All results below come from a machine-learned surrogate that estimates what the named method would give; none is a calculation or measurement. Some random noise has been added.

For tin on a host lattice site at the junction of magnesium (hcp) and silicon(111) (remark: an idealized interface), the surrogate r2SCAN bulk-to-interface transfer energy (dopant energy at the best interface site minus that in the semiconductor) is -1.2 eV.
With the surrogate HSE06 functional, the interstitial-to-cluster binding energy for α-Ge containing an interstitial copper atom attached to a vacancy whose nearest neighbours include two B (remark: all defects neutral) works out to 3.0 eV.
Using surrogate r2SCAN+rVV10, we find that the relaxed adhesion energy (work per area to split the interface, minimized over which surface keeps the impurity) for hafnium oxide (100) (polar orthorhombic hafnia type) coated with rhodium(001), with 11.9 boron atoms per square nanometre at the boundary (remark: this method failed a lab check: a work of adhesion's change between two substrates) is 2.03 J m-2.
When the HfSn/silicon(001) heterointerface hosting substitutional zinc on the Si site (remark: an idealized interface) is treated with surrogate r2SCAN, the energy of segregation (dopant at the optimal interface site minus dopant in the semiconductor) is -1.8 eV.
Modelling the chlorine interstitial located at the germanium(001)/Mo$_3$Ge boundary (remark: an idealized interface) with surrogate r2SCAN, one finds that the interface segregation energy is -3.56 eV.
This section concerns the defect in diamond cubic Si (Fd-3m) made by adding a single tungsten interstitial to the Ge3V cluster (remark: all defects neutral), whose binding energy of the added interstitial in surrogate HSE06 is about 2.82 eV.
For TaN-terminated tantalum nitride (10$\bar{1}$1) (tungsten carbide type) coated with bismuth(0001), with 2.0e14 atoms/cm² of magnesium at the boundary (remark: this method has passed no lab check, and failed one on pairs that react), the relaxed interfacial work of separation at the surrogate r2SCAN+rVV10 level of theory is 1.37 J m-2.
In surrogate HSE06, the attachment energy (one extra neutral interstitial joining a neutral cluster, positive if bound) associated with the complex formed when palladium at an interstitial site joins a vacancy whose nearest neighbours include two Te in α-Ge is 2.2 eV.
Using surrogate r2SCAN, we find that the dopant segregation energy for a single hafnium interstitial at the buried interface of Ni$_3$Ge (Cu3Au type)-covered silicon(001) (remark: an idealized interface) is about -2.8 eV.
For reference, the surrogate HSE06 binding energy (positive if they attract) (between neutral defects) for the (N$_{O}$ + Ga$_{Sc}$) complex in cubic scandium(III) oxide (Ia$\bar{3}$) is about 0.42 eV.
In the case of a palladium–iron defect pair (Pdᵢ–Fe_Ge) in diamond-cubic Ge, the binding energy of the complex (neutral pair from neutral constituents, energy cost of separating the pair) from surrogate HSE06 is about 1.42 eV.
In the surrogate r2SCAN description of gold(001) on rock salt-type sodium chloride (001) with a sheet density of 7.7e14 chlorine atoms per cm² between them (remark: not checked against measurements), the interfacial work of separation (both surfaces relaxed, impurity retained by the one that binds it more strongly) is 0.28 J m-2.
Question: For the complex formed by oxygen-site bromine and titanium-site bismuth in anatase titanium(IV) oxide, what is the binding energy (positive if they attract) (between neutral defects) in surrogate HSE06? Answer: 0.95 eV.
In surrogate r2SCAN, the energy of segregation (dopant at the optimal interface site minus dopant in the semiconductor) associated with the LaZn$_5$/germanium(001) interface with interstitial chlorine (remark: an idealized interface) is -3.6 eV.
At the surrogate HSE06 level, the complex binding energy for neutral pair from neutral constituents (> 0 is attractive) for Ag on Ge's site next to Ga on Ge's site in diamond-cubic Ge (Fd-3m) is 0.06 eV.
